Estimated by a model fitted to DFT

{"compound": "P21/c Pt5Se4(001) on P4132 Mo3Al2C(100)", "method": "ML-r2SCAN+rVV10", "ideal work of separation (W_sep) [J/m²]": 2.46}
{"compound": "P6/mmm NdGa2(0001) deposited on Pm-3m HoTl(100)", "method": "ML-r2SCAN+rVV10", "ideal work of separation (W_sep) [J/m²]": 2.64}
{"compound": "Pnma Ir2Si(100) deposited on Pnma NdScO3(101)", "method": "ML-r2SCAN+rVV10", "remark": "this method failed a lab check: work of separation", "ideal work of separation (W_sep) [J/m²]": 2.26}
{"compound": "Pm-3m TiRu(110) deposited on I4_1/amd Mo2N(001)", "method": "ML-r2SCAN+rVV10", "ideal work of separation (W_sep) [J/m²]": 4.18}
{"compound": "Im-3m Ir3Ge7(100) on R-3m Ti8C5(01-12)", "method": "ML-r2SCAN+rVV10", "ideal work of separation (W_sep) [J/m²]": 3.11}
{"compound": "Pm-3m Ti3InN(111) deposited on P-3m1 PtSe2(0001)", "method": "ML-r2SCAN+rVV10", "ideal work of separation (W_sep) [J/m²]": 1.89}
{"compound": "P2_1/m NbSe3(10-1) deposited on Fm-3m ThO2(111)", "method": "ML-r2SCAN+rVV10", "remark": "this method failed a lab check: work of separation", "ideal work of separation (W_sep) [J/m²]": 0.37}
{"compound": "Pnma SrNbO3(101) on Cmcm TiSi2(010)", "method": "ML-r2SCAN+rVV10", "ideal work of separation (W_sep) [J/m²]": 2.7}
{"compound": "P63/mmc Co(10-10) on P2/c YTaO4(010)", "method": "ML-r2SCAN+rVV10", "remark": "this method failed a lab check: work of separation", "ideal work of separation (W_sep) [J/m²]": 0.89}
{"compound": "Pm-3m Ti3AlN(111) deposited on Pm-3m KMnF3(111)", "method": "ML-r2SCAN+rVV10", "remark": "this method failed a lab check: work of separation", "ideal work of separation (W_sep) [J/m²]": 2.6}
{"compound": "F-43m AlSb(110) deposited on Fddd Sc2Se3(001)", "method": "ML-r2SCAN+rVV10", "ideal work of separation (W_sep) [J/m²]": 0.52}
{"compound": "I-4 BPO4(100) deposited on Pnnm CaBr2(010)", "method": "ML-r2SCAN+rVV10", "ideal work of separation (W_sep) [J/m²]": 0.68}
{"compound": "I4/mmm TiAl3(112) deposited on Pnma TiSi(110)", "method": "ML-r2SCAN+rVV10", "ideal work of separation (W_sep) [J/m²]": 2.66}
{"compound": "P6/mmm CoSn(20-21) on Pm-3m ZrRu(100)", "method": "ML-r2SCAN+rVV10", "ideal work of separation (W_sep) [J/m²]": 3.39}
{"compound": "Pmmn Cu3Ge(001) deposited on P2_12_12 Pd7Se4(110)", "method": "ML-r2SCAN+rVV10", "ideal work of separation (W_sep) [J/m²]": 2.28}
{"compound": "Cmcm CrB(010) deposited on Pm-3m CsCl(100)", "method": "ML-r2SCAN+rVV10", "remark": "this method failed a lab check: work of separation", "ideal work of separation (W_sep) [J/m²]": 0.68}
{"compound": "P-6m2 NbN(10-12) deposited on I4_1/amd CaCrO4(101)", "method": "ML-r2SCAN+rVV10", "remark": "this method failed a lab check: work of separation", "ideal work of separation (W_sep) [J/m²]": 3.46}
{"compound": "P63/mmc Mg(10-10) on I-4 Cu2ZnSnS4(100)", "method": "ML-r2SCAN+rVV10", "remark": "this method failed a lab check: work of separation", "ideal work of separation (W_sep) [J/m²]": 1.4}
{"compound": "P42/mnm MgH2(100) on R3c ZnSnO3(11-20)", "method": "ML-r2SCAN+rVV10", "ideal work of separation (W_sep) [J/m²]": 2.51}
{"compound": "F-43m AgI(110) deposited on P2_1/c Sr2B2O5(001)", "method": "ML-r2SCAN+rVV10", "ideal work of separation (W_sep) [J/m²]": 0.27}
{"compound": "Fm-3m Ag(110) deposited on R-3m Bi(01-12)", "method": "ML-r2SCAN+rVV10", "ideal work of separation (W_sep) [J/m²]": 1.25}
{"compound": "P6_3/mmc Ta3AlC2(0001) deposited on Fm-3m ZrB12(100)", "method": "ML-r2SCAN+rVV10", "ideal work of separation (W_sep) [J/m²]": 4.93}
{"compound": "P63/mmc Ti3AlC2(0001) on C2/m NbAs2(10-1)", "method": "ML-r2SCAN+rVV10", "ideal work of separation (W_sep) [J/m²]": 3.36}
{"compound": "Fm-3m LaMg3(111) deposited on Fd-3m LaMg2(100)", "method": "ML-r2SCAN+rVV10", "ideal work of separation (W_sep) [J/m²]": 1.82}